ML estimates for possibly hypothetical materials (not calculations):

| compound | theory | remark | formation energy relative to the pure elements [eV atom⁻¹] |
|---|---|---|---|
| non-crystalline Ti–Ge–Se (39 at.% Ti, 54 at.% Ge and 7 at.% Se) | ML-r2SCAN+rVV10 | a learned potential made the glass | -0.34 |